Estimates for ideal, clean interfaces

film of HoRh (110) on V3Sb (110)
functional: ML-r²SCAN+rVV10
W_sep: 3.99 J/m2